Surrogate-model predictions

Compound, Method, Remark, Interfacial work of separation [J m⁻²]
ZrSe3 (001) (P21/m)/ZnGeP2 (110) (I-42d), ML-r²SCAN+rVV10, -, 0.38
HoRh (110) (Pm-3m)/NbN (10-11) (P-6m2), ML-r²SCAN+rVV10, -, 3.31
Pa (110) (I4/mmm)/HfIr3 (111) (Pm-3m), ML-r²SCAN+rVV10, -, 5.35
ThP (100) (Fm-3m)/Sb2Se3 (100) (Pnma), ML-r²SCAN+rVV10, this method failed a lab check: work of separation, 1.06
HfSi2 (111) (C49 structure) with a Re (0001) overlayer, ML-r²SCAN+rVV10, "this method has passed no lab check, and failed one on pairs that react", 4.23
ZrSiS (001) (P4/nmm)/Al4C3 (0001) (R-3m), ML-r²SCAN+rVV10, this method failed a lab check: work of separation, 0.47
B-terminated TaB2 (0001) (aluminium diboride structure) with a Pt3Sn (111) overlayer, ML-r²SCAN+rVV10, "this method has passed no lab check, and failed one on pairs that react", 2.67
Ir3Si (101) (I4/mcm)/ZnO (10-10) (P63mc), ML-r²SCAN+rVV10, this method failed a lab check: work of separation, 1.97